Estimated by a model fitted to DFT

P6322 Ni3N(0001) on Fd-3m YPt2(111) by ML-estimated r2SCAN+rVV10 → interfacial work of separation 3.86 J/m2
BeAl2O4 (010) on top of LuNiSb (110) by ML-estimated r2SCAN+rVV10 → interfacial work of separation 1.1 J/m2
AgGaS2 (101) on top of Sr2Ta2O7 (010) by ML-estimated r2SCAN+rVV10 → interfacial work of separation 0.48 J/m2
ZrSi (111) on top of TiRu (110) by ML-estimated r2SCAN+rVV10 → interfacial work of separation 3.67 J/m2
HfSiS (001) on top of LiTl (110) by ML-estimated r2SCAN+rVV10 → interfacial work of separation 0.66 J/m2
Mo2GaC (0001) on top of InSe (0001) [P6_3/mmc] by ML-estimated r2SCAN+rVV10 (remark: this method failed a lab check: work of separation) → interfacial work of separation 1.78 J/m2
RuAl (111) on top of YVO4 (100) by ML-estimated r2SCAN+rVV10 (remark: this method failed a lab check: work of separation) → interfacial work of separation 1.38 J/m2
Ce (111) coating on ZrO2-terminated BaZrO3 (001) (cubic perovskite structure) by ML-estimated r2SCAN+rVV10 (remark: this method failed a lab check: a work of adhesion's change between two substrates) → interfacial work of separation 1.58 J/m2
BaNb4O6 (100) on top of cubic GaN (110) by ML-estimated r2SCAN+rVV10 (remark: this method failed a lab check: work of separation) → interfacial work of separation 2.1 J/m2
AlTi4N3 (0001) on top of ZnTe (111)A by ML-estimated r2SCAN+rVV10 (remark: this method failed a lab check: work of separation) → interfacial work of separation 2.3 J/m2
Ni3Si (100) on top of SnSe2 (0001) by ML-estimated r2SCAN+rVV10 (remark: this method failed a lab check: work of separation) → interfacial work of separation 3.01 J/m2
CuAl2 (110) on top of ThS2 (001) by ML-estimated r2SCAN+rVV10 (remark: this method failed a lab check: work of separation) → interfacial work of separation 1.16 J/m2
hexagonal MoTe2 (0001) on top of Ba2ZnN2 (001) by ML-estimated r2SCAN+rVV10 → interfacial work of separation 0.56 J/m2
Ba2ZrS4 (001) on top of WO3 (001) by ML-estimated r2SCAN+rVV10 → interfacial work of separation 0.36 J/m2
CaI2 (0001) on top of tetragonal BaTiO3 (110) by ML-estimated r2SCAN+rVV10 → interfacial work of separation 0.27 J/m2
Pd (111) coating on LiYF4 (112) (scheelite structure) by ML-estimated r2SCAN+rVV10 (remark: this method failed a lab check: a work of adhesion's change between two substrates) → interfacial work of separation 0.57 J/m2
MgS (100) on top of InVO4 (001) by ML-estimated r2SCAN+rVV10 → interfacial work of separation 0.98 J/m2
NiGe (101) on top of Nd2O2Se (0001) by ML-estimated r2SCAN+rVV10 (remark: this method failed a lab check: work of separation) → interfacial work of separation 1.27 J/m2
Nb3B2 (100) on top of Ti5Si4 (100) by ML-estimated r2SCAN+rVV10 → interfacial work of separation 5.02 J/m2
Fm-3m ScS(100) on Cmcm YSi(010) by ML-estimated r2SCAN+rVV10 → interfacial work of separation 1.47 J/m2
P63/mmc MnSb(10-11) on R-3m LaCuO2(01-12) by ML-estimated r2SCAN+rVV10 (remark: this method failed a lab check: work of separation) → interfacial work of separation 1 J/m2
PdHg (101) on top of NiSi (001) by ML-estimated r2SCAN+rVV10 → interfacial work of separation 2.47 J/m2
Y (0001) coating on N-terminated Ti3AlN (001) (antiperovskite structure) by ML-estimated r2SCAN+rVV10 (remark: this method has passed no lab check, and failed one on pairs that react) → interfacial work of separation 2.51 J/m2
P63/mmc Ru(10-10) on P63/mmc Tl(0001) by ML-estimated r2SCAN+rVV10 → interfacial work of separation 2.58 J/m2